Learned estimates of DFT results for possibly hypothetical materials (not calculations).

crystal & space group & theory & ε$_2$ at 1.5 eV excluding the intraband (Drude) term \\
\hline
Pt3As2 & Ibam & ML-r²SCAN & 30 \\